Surrogate-model predictions for materials that may not exist:

ML-r2SCAN meta-GGA predicts that CoCa4O4 [P-1] has an estimated band-gap energy of 0.84 eV.
ML-r2SCAN+rVV10 predicts that GdSbSe3 [I-42d] has an estimated band-gap energy of 0.91 eV.
ML-GGA-PBEsol predicts that Mn7Zr6 [R-3m] has a B0 of 162 GPa.
ML-r2SCAN with HSE06's shift gives As18Se52Te30 glass (remark: a learned potential made the glass; this method failed a lab check) an estimated Tauc gap of 0.96 eV.
ML-r2SCAN meta-GGA predicts that HfZn4SnO8 [P4122] has a static dielectric constant of 13.1.
ML-r2SCAN+rVV10 with HSE06 band edges predicts that P21/c Ca3WO6(001) on P-3m1 MgCl2(0001) has a valence band lineup (Ca3WO6 measured from MgCl2) of 2.62 eV.
ML-r2SCAN+rVV10 gives amorphous Y48Sc33Al19 oxide (remark: a learned potential made the glass) an elastic modulus (E) of 124 GPa.
ML-r2SCAN meta-GGA gives Mg2Al2VBiO9 [C2/c] an average linear thermal expansivity at T = 300 K of 7.4 ppm/°C.
ML-r2SCAN+rVV10 gives NbLiOS2 [Immm] a heat of formation of -1.72 eV/atom.
ML-GGA-PBEsol predicts that Pd2Al4YGd4 [F-43m] has a B0 of 77 GPa.
ML-r2SCAN meta-GGA gives CaCo2N3 [P63/mmc] a shear elastic modulus of 69 GPa.
ML-r2SCAN meta-GGA gives Ge0.51Al0.49OxNy glass (N/(N+O) = 0.21) (remark: a learned potential made the glass) a formation energy of -2.20 eV/atom.